Machine-learning estimates, not calculations

Q: What does ML-estimated HSE06 give for a nearest-neighbor pair of interstitial hydrogen and lanthanum replacing a titanium atom in rutile TiO2 (remark: shallow levels aren't counted)?
A: The energy of the 0/-1 transition below the conduction band bottom is 0.19 eV.

Q: What does ML-predicted HSE06 give for the Al-on-Ga substitution paired with the Sc-on-In substitution at nearest-neighbour distance in crystalline InGaZnO4, with Ga and Zn ordered in rows (remark: shallow levels aren't counted)?
A: The charge transition level (+1/0) below the conduction band minimum is 2.95 eV.

Task: estimate the surrogate HSE06 result for an extra H atom between lattice sites and the Si_O substitutional defect on neighbouring sites in β-Ga2O3 (remark: shallow levels aren't counted).
Answer: energy of the +1/-1 transition below the conduction band bottom 1.24 eV

Q: What does ML-estimated HSE06 give for one N atom in place of a host O atom immediately neighbouring the Be_i defect in α-Al2O3 (remark: shallow levels aren't counted)?
A: The +3/+2 thermodynamic level below the CBM is 7.59 eV.